Approximate values: calculated results with some random noise added.

The approximate HSE E_b (energy cost of separating the pair) for neutral pair from neutral constituents for Cd incorporated on the Ga sublattice next to the Ga vacancy in α-gallium mononitride (remark: Cd_Ga–v_Ga(0) can rearrange into a lower defect; the host may rearrange around Cd_Ga–v_Ga(0); Cd_Ga–v_Ga can rearrange into a lower defect) is about 1.5 eV.
System: the interface between crystalline PtW and a-ZrO2, interfacial oxygen 2 nm⁻² (remark: a learned potential made the glass); functional: approximate r²SCAN; ideal work of separation with unrelaxed surfaces: 3.40 J/m^2.
Here the conduction band offset ΔE_c (positive if lower in the bottom layer) for monolayer MoO3 stacked on monolayer Bi2Te2Se (remark: unreliable, as it has next to no gap) is given by approximate r2SCAN+rVV10 with HSE06 band edges as 0.23 eV.
If approximate PBE0 is used for Mo incorporated on the In sublattice next to Zr incorporated on the In sublattice in bixbyite diindium trioxide (Ia-3, #206), the resulting (4+/3+) defect level above the top of the valence band is 1.38 eV.
For a system consisting of the Y2SiO5(−111) (X2 oxyorthosilicate type)/Au(111) interface, the approximate r2SCAN+rVV10 with HSE06 band edges φ_Bn is about 3.8 eV.
Q: What is the approximate r2SCAN+rVV10 with HSE06 band edges φ_Bn for Nb3Te(110)/MgSc2S4(110) (remark: this method failed a lab check: a barrier's change between two metals on one substrate)? A: about -0.23 eV.
The table lists the approximate r²SCAN E(impurity at interface) − E(impurity in bulk Si) for substitutional Sn on Ge or Si sites at the Si/Si0.75Ge0.25(001) heterointerface (incorporated dose: 1.66x10^14 at/cm2) (remark: the alloy is an ordered stand-in) as about -0.07 eV.
In approximate HSE, the metastable (+/0) defect level above the top of the valence band associated with Si incorporated on the Al sublattice next to H in an interstitial position in cubic aluminium arsenide is about 0.23 eV.
The approximate HSE prediction for the E_b (energy cost of separating the pair) for neutral pair from neutral constituents of N incorporated on the Se sublattice next to the Se vacancy in 2H-tungsten(IV) selenide is 0.6 eV.
The conduction band offset ΔE_c (positive if lower in the first layer) obtained with approximate HSE06 with spin–orbit coupling for AlAs1−xPx (x = 0.25)/In0.375Al0.1875Ga0.4375As0.5P0.5 grown on GaAs(001) is 0.26 eV.
For reference, the approximate r2SCAN+rVV10 ideal work of separation (W_sep) for ZrN(100) deposited on TmNiSb(100) (remark: this method failed a lab check: work of separation) is 2.25 J/m^2.
We consider the cubic BN(110)/tetragonal GeO2(110) heterointerface, for which the approximate r2SCAN+rVV10 with HSE06 band edges valence band offset ΔE_v (positive if lower in the substrate) is about 2.1 eV.
For the O self-interstitial next to the O self-interstitial in ferroelectric orthorhombic hafnium(IV) oxide, the (2+/0) defect level above the top of the valence band expected from approximate HSE is about 0.7 eV.
For a system consisting of Be incorporated on the Al sublattice next to O incorporated on the As sublattice in zincblende aluminium arsenide (F-43m, #216), the approximate HSE E_b (energy cost of separating the pair) for E_F at the CBM is about -0.71 eV.
As for BaZrO3(110) deposited on LaInO3(001), the ideal work of separation (W_sep) with approximate r2SCAN+rVV10 comes out at about 3.1 J/m^2.
Question: For nitrogen substituted for germanium or silicon at the interface of Si0.5Ge0.5 grown on Si(110) (incorporated dose: 1.19x10^14 at/cm2) (remark: another sort of site lies lower; the alloy is an ordered stand-in), what is the E(impurity at interface) − E(impurity in bulk Si) in approximate HSE? Answer: about -0.1 eV.
Checked the approximate HSE E_b (energy cost of separating the pair) for neutral pair from neutral constituents for La incorporated on the Hf sublattice next to Y incorporated on the Hf sublattice in monoclinic hafnium(IV) oxide (remark: the host may rearrange around La_Hf–Y_Hf(0)) and got 1.1 eV.
Checked the approximate r2SCAN+rVV10 with HSE06 band edges valence band offset ΔE_v (positive if lower in the top layer) for PbI2 on SnS (remark: this method failed a lab check: barrier for holes) and got 1.40 eV.
